# ML estimates for possibly hypothetical materials (not first-principles results)

ML-r2SCAN predicts that Y2OSe2 (space group P21/c) has a compression modulus of 81 GPa.